Estimates from a network trained on simulations for possibly hypothetical materials (not first-principles results):

When Ta2Ir6Zn (P42/mnm, No. 136) is calculated with ML-r2SCAN meta-GGA, the estimated bandgap is 0.00 eV.

We ran ML-r2SCAN+rVV10 on InMoBi2 (I-42d) and found that its estimated bandgap is 0.00 eV.

We ran ML-r2SCAN meta-GGA on Sr4N2O9 (P-3c1, No. 165) and found that its estimated bandgap is 2.64 eV.

We ran ML-r2SCAN meta-GGA on YPt3Ga2 (Pbcm, No. 57) and found that its estimated bandgap is 0.00 eV.

When HfVGe3 (P63/mmc, No. 194) is calculated with ML-DFT (PBEsol), the estimated bandgap is 0.00 eV.

We ran ML-r2SCAN meta-GGA on Co2Cu2Ga (I4/mmm, No. 139) and found that its estimated bandgap is 0.00 eV.

When SnNbGa4 (C2/m, No. 12) is calculated with ML-r2SCAN meta-GGA, the estimated bandgap is 0.00 eV.

When LiCu3O2 (P-3m1, No. 164) is calculated with ML-r2SCAN+U, the estimated bandgap is 1.20 eV.

When RbPbAsO4 (P21/m, No. 11) is calculated with ML-r2SCAN meta-GGA, the estimated bandgap is 3.97 eV.

We ran ML-r2SCAN meta-GGA on Ca2Mn3Zn6PdO12 (P4mm) and found that its estimated bandgap is 0.00 eV.

When BaBiSe3 (P212121, No. 19) is calculated with ML-r2SCAN meta-GGA, the estimated bandgap is 0.97 eV.

When InGe2Pd8Pt6Au16 (C2/m, No. 12) is calculated with ML-r2SCAN meta-GGA, the estimated bandgap is 0.00 eV.